Q: What does an ML model of a dielectric-dependent hybrid + SOC give for β-Ga$_{2}$O$_{3}$/β-(Al$_{x}$Ga$_{1-x}$)$_{2}$O$_{3}$ (x = 0.625) (substrate: β-Al$_{1.5}$Ga$_{0.5}$O$_{3}$($\bar{2}$01)) (remark: this method failed a lab check)?
A: The E$_{c}$(β-Al$_{1.25}$Ga$_{0.75}$O$_{3}$) - E$_{c}$(β-Ga$_{2}$O$_{3}$) is 1.15 eV.

Q: What does an ML model of a dielectric-dependent hybrid + SOC give for PbTiO$_{3}$/BaHf$_{x}$Ge$_{1-x}$O$_{3}$ (x = 0.25) (substrate: LaScO$_{3}$(001)) (remark: this method failed a lab check)?
A: The E$_{c}$(BaHf$_{0.25}$Ge$_{0.75}$O$_{3}$) - E$_{c}$(PbTiO$_{3}$) is -0.08 eV.

Q: What does an ML model of a dielectric-dependent hybrid + SOC give for Ba$_{0.5}$Pb$_{0.5}$Hf$_{0.75}$Sn$_{0.25}$O$_{3}$/Sr$_{x}$Pb$_{1-x}$ZrO$_{3}$ (x = 0.5) (substrate: SrTiO$_{3}$(001)) (remark: this method failed a lab check)?
A: The E$_{c}$(Sr$_{0.5}$Pb$_{0.5}$ZrO$_{3}$) - E$_{c}$(Ba$_{0.5}$Pb$_{0.5}$Hf$_{0.75}$Sn$_{0.25}$O$_{3}$) is 0.44 eV.

Q: What does an ML model of a dielectric-dependent hybrid + SOC give for BaSn$_{x}$Ti$_{1-x}$O$_{3}$ (x = 0.75)/PbSnO$_{3}$ (substrate: SrHfO$_{3}$(001)) (remark: this method failed a lab check)?
A: The E$_{c}$(PbSnO$_{3}$) - E$_{c}$(BaSn$_{0.75}$Ti$_{0.25}$O$_{3}$) is -0.50 eV.

Task: estimate the ML model of a dielectric-dependent hybrid + SOC result for PbHfO3/BaGeO3 on LaScO3(001) (remark: this method failed a lab check).
Answer: E$_{c}$(BaGeO$_{3}$) - E$_{c}$(PbHfO$_{3}$) -2.30 eV

Task: estimate the ML model of a dielectric-dependent hybrid + SOC result for CaSnO$_{3}$/LaScO$_{3}$ (substrate: CaHf$_{0.75}$Ge$_{0.25}$O$_{3}$(001)) (remark: this method failed a lab check).
Answer: E$_{c}$(LaScO$_{3}$) - E$_{c}$(CaSnO$_{3}$) 2.08 eV

Task: estimate the ML model of a dielectric-dependent hybrid + SOC result for PbZr$_{x}$Sn$_{1-x}$O$_{3}$ (x = 0.5)/KNbO$_{3}$ (substrate: PrScO$_{3}$(001)) (remark: this method failed a lab check).
Answer: E$_{c}$(KNbO$_{3}$) - E$_{c}$(PbZr$_{0.5}$Sn$_{0.5}$O$_{3}$) -1.10 eV

Task: estimate the ML model of a dielectric-dependent hybrid + SOC result for Sr0.5Pb0.5HfO3/SrTiO3 on KTaO3(001) (remark: this method failed a lab check).
Answer: E$_{c}$(SrTiO$_{3}$) - E$_{c}$(Sr$_{0.5}$Pb$_{0.5}$HfO$_{3}$) -0.99 eV

Task: estimate the ML model of a dielectric-dependent hybrid + SOC result for PbHfO$_{3}$/Sr$_{x}$Ca$_{1-x}$ZrO$_{3}$ (x = 0.5) (substrate: LaScO$_{3}$(001)) (remark: this method failed a lab check).
Answer: E$_{c}$(Sr$_{0.5}$Ca$_{0.5}$ZrO$_{3}$) - E$_{c}$(PbHfO$_{3}$) 1.34 eV

Q: What does an ML model of a dielectric-dependent hybrid + SOC give for β-Al$_{0.25}$In$_{0.25}$Ga$_{1.5}$O$_{3}$/β-(Al$_{x}$In$_{1-x}$)$_{2}$O$_{3}$ (x = 0.75) (substrate: β-Ga$_{2}$O$_{3}$(010)) (remark: this method failed a lab check)?
A: The E$_{c}$(β-Al$_{1.5}$In$_{0.5}$O$_{3}$) - E$_{c}$(β-Al$_{0.25}$In$_{0.25}$Ga$_{1.5}$O$_{3}$) is 0.82 eV.

Q: What does an ML model of a dielectric-dependent hybrid + SOC give for YGa$_{x}$Lu$_{1-x}$O$_{3}$ (x = 0.75)/YSc$_{x}$Lu$_{1-x}$O$_{3}$ (x = 0.5) (substrate: LaAl$_{0.5}$Ga$_{0.5}$O$_{3}$(001)) (remark: this method failed a lab check)?
A: The E$_{c}$(YSc$_{0.5}$Lu$_{0.5}$O$_{3}$) - E$_{c}$(YGa$_{0.75}$Lu$_{0.25}$O$_{3}$) is 0.76 eV.

Task: estimate the ML model of a dielectric-dependent hybrid + SOC result for LaAl0.75Sc0.25O3/PbTiO3 on Ba0.5Sr0.5TiO3(001) (remark: this method failed a lab check).
Answer: E$_{c}$(PbTiO$_{3}$) - E$_{c}$(LaAl$_{0.75}$Sc$_{0.25}$O$_{3}$) -2.51 eV

Q: What does an ML model of a dielectric-dependent hybrid + SOC give for β-AlGaO3/β-AlIn0.25Ga0.75O3 on β-Al0.25In0.25Ga1.5O3(010) (remark: this method failed a lab check)?
A: The E$_{c}$(β-AlIn$_{0.25}$Ga$_{0.75}$O$_{3}$) - E$_{c}$(β-AlGaO$_{3}$) is -0.43 eV.

Q: What does an ML model of a dielectric-dependent hybrid + SOC give for PbTiO3/K0.5Ag0.5Ta0.5Nb0.5O3 on AgSbO3(001) (remark: this method failed a lab check)?
A: The E$_{c}$(K$_{0.5}$Ag$_{0.5}$Ta$_{0.5}$Nb$_{0.5}$O$_{3}$) - E$_{c}$(PbTiO$_{3}$) is -0.22 eV.

Task: estimate the ML model of a dielectric-dependent hybrid + SOC result for LaGa$_{x}$Sc$_{1-x}$O$_{3}$ (x = 0.5)/KTaO$_{3}$ (substrate: K$_{0.5}$Ag$_{0.5}$TaO$_{3}$(001)) (remark: this method failed a lab check).
Answer: E$_{c}$(KTaO$_{3}$) - E$_{c}$(LaGa$_{0.5}$Sc$_{0.5}$O$_{3}$) -2.93 eV

Task: estimate the ML model of a dielectric-dependent hybrid + SOC result for SrHfO$_{3}$/Ba$_{0.5}$Sr$_{0.5}$Zr$_{0.75}$Sn$_{0.25}$O$_{3}$ (substrate: SrZr$_{0.5}$Hf$_{0.5}$O$_{3}$(001)) (remark: this method failed a lab check).
Answer: E$_{c}$(Ba$_{0.5}$Sr$_{0.5}$Zr$_{0.75}$Sn$_{0.25}$O$_{3}$) - E$_{c}$(SrHfO$_{3}$) -0.42 eV

Task: estimate the ML model of a dielectric-dependent hybrid + SOC result for LaAl$_{x}$Y$_{1-x}$O$_{3}$ (x = 0.5)/Sr$_{x}$Pb$_{1-x}$TiO$_{3}$ (x = 0.5) (substrate: YScO$_{3}$(001)) (remark: this method failed a lab check).
Answer: E$_{c}$(Sr$_{0.5}$Pb$_{0.5}$TiO$_{3}$) - E$_{c}$(LaAl$_{0.5}$Y$_{0.5}$O$_{3}$) -3.14 eV

Q: What does an ML model of a dielectric-dependent hybrid + SOC give for PbHfO3/BiScO3 on LaScO3(001) (remark: this method failed a lab check)?
A: The E$_{c}$(BiScO$_{3}$) - E$_{c}$(PbHfO$_{3}$) is 0.01 eV.

Q: What does an ML model of a dielectric-dependent hybrid + SOC give for YInO$_{3}$/AgTaO$_{3}$ (substrate: LaYO$_{3}$(001)) (remark: this method failed a lab check)?
A: The E$_{c}$(AgTaO$_{3}$) - E$_{c}$(YInO$_{3}$) is -0.78 eV.

Task: estimate the ML model of a dielectric-dependent hybrid + SOC result for SrHfO$_{3}$/BaTiO$_{3}$ (substrate: YInO$_{3}$(001)) (remark: this method failed a lab check).
Answer: E$_{c}$(BaTiO$_{3}$) - E$_{c}$(SrHfO$_{3}$) -2.38 eV

Q: What does an ML model of a dielectric-dependent hybrid + SOC give for β-Al0.5Ga1.5O3/β-Al0.5In0.5GaO3 on β-Al0.75Ga1.25O3(001) (remark: this method failed a lab check)?
A: The E$_{c}$(β-Al$_{0.5}$In$_{0.5}$GaO$_{3}$) - E$_{c}$(β-Al$_{0.5}$Ga$_{1.5}$O$_{3}$) is -0.51 eV.

Q: What does an ML model of a dielectric-dependent hybrid + SOC give for KTa0.25Nb0.75O3/PbHfO3 on SrZr0.75Ti0.25O3(001) (remark: this method failed a lab check)?
A: The E$_{c}$(PbHfO$_{3}$) - E$_{c}$(KTa$_{0.25}$Nb$_{0.75}$O$_{3}$) is 0.99 eV.

Task: estimate the ML model of a dielectric-dependent hybrid + SOC result for the AgSb0.25Ta0.75O3/KSb0.25Ta0.75O3 heterojunction, (001) orientation, at the in-plane lattice constant of BiAl0.75Lu0.25O3 (remark: this method failed a lab check).
Answer: E$_{c}$(KTa$_{0.75}$Sb$_{0.25}$O$_{3}$) - E$_{c}$(AgTa$_{0.75}$Sb$_{0.25}$O$_{3}$) 0.02 eV

Q: What does an ML model of a dielectric-dependent hybrid + SOC give for β-Al1.5Ga0.5O3/β-Al0.75Ga1.25O3 on β-Al0.25Ga1.75O3(010) (remark: this method failed a lab check)?
A: The E$_{c}$(β-Al$_{0.75}$Ga$_{1.25}$O$_{3}$) - E$_{c}$(β-Al$_{1.5}$Ga$_{0.5}$O$_{3}$) is -0.71 eV.